* La2NiGeO6 in P2_1/c, #14, La–Ni exchange defect, charge: 0: ML-r2SCAN formation energy of a pair of neighbouring anti-site defects 3.9 eV
* MnTa in Cmcm, #63, Ta–Mn exchange defect, charge: 0: ML-r2SCAN formation energy of a pair of neighbouring anti-site defects 0.8 eV
* ScW3 in Fm-3m, #225, Sc–W exchange defect, charge: 0: ML-r2SCAN formation energy of a pair of neighbouring anti-site defects 0.2 eV
* CaCdSe2 in R3m, #160, Cd–Ca exchange defect, charge: 0: ML-r²SCAN+rVV10 formation energy of a pair of neighbouring anti-site defects -0.1 eV